KRbGdNbO5 (P4/nmm); ML-r²SCAN; m_e* (∥ ab) 0.6 m0
SrFe(BO3)F2 (P63/m); ML-r²SCAN; m_e* (∥ ab) 30 m0
Ca2SnCl6 (P-31m); ML-r²SCAN+rVV10; m_e* (∥ ab) 1.3 m0
ZnSn(SO4)3 (R3c); ML-r²SCAN; m_e* (∥ ab) 0.5 m0
Rb2AlH5 (P4/mmm); ML-r²SCAN; m_e* (∥ ab) 0.5 m0
SrPbF6 (R-3m); ML-r²SCAN; m_e* (∥ ab) 0.8 m0
BiLuFeO4 (I4mm); ML-r²SCAN+U; m_e* (∥ ab) 0.4 m0
NiCa2F6 (P42/mnm); ML-r²SCAN; m_e* (∥ ab) 33 m0
Fr2NbO3F (I4mm); ML-r²SCAN; m_e* (∥ ab) 0.4 m0
CaSb4Si3O13 (P-3m1); ML-r²SCAN; m_e* (∥ ab) 1.0 m0
CsYSeO (P63mc); ML-r²SCAN+rVV10; m_e* (∥ ab) 0.5 m0
Si18H6Mg3O12 (R-3); ML-r²SCAN+rVV10; m_e* (∥ ab) 1.1 m0